Wherever a method is named below, the value is a machine-learned estimate of what it would give, not a calculation or measurement. Some random noise has been added.

In surrogate r²SCAN, the segregation energy (negative when the best interface site is more stable than a site inside the semiconductor) associated with a single O interstitial in the interfacial region of HfO2/Si3Ge(001) (remark: an idealized interface; a learned potential made the glass) is about -1.16 eV.
In this work, the minimum segregation energy (interface minus semiconductor interior, at the most favourable site) for the Au interstitial at the boundary between SiGe(110) and a film of SrSi (relaxed from COD 1538529) (remark: an idealized interface) at the surrogate r²SCAN level is -3.11 eV.
Within the surrogate r²SCAN approximation, the segregation energy (minimum dopant energy over interface sites minus its energy within the semiconductor) for substitutional Se on the Si site at the buried interface of Hf2Cu (relaxed from COD 1524980)-covered Si(100) (remark: an idealized interface) takes the value about -3.09 eV.
Surrogate r²SCAN | a single Te atom replacing Si in the interfacial region of Ni2Ga3/Si(110) (remark: an idealized interface) | segregation energy (minimum dopant energy over interface sites minus its energy within the semiconductor) | -1.9 eV
The surrogate r²SCAN number for the interfacial dopant segregation energy of the La0.6Sc0.4O1.5/SiGe(100) heterointerface hosting a single H interstitial (remark: an idealized interface; a learned potential made the glass) is -0.1 eV.
For Ta2AlC on Si(111) with an extra Zn atom between lattice sites at the interface (remark: an idealized interface), the interfacial dopant segregation energy at the surrogate r²SCAN level of theory is -1.6 eV.
